Y$_{18}$Ge$_{2}$As$_{9}$Se$_{3}$S$_{4}$ (Cm, #8) by ML-r²SCAN => G-modulus 55 GPa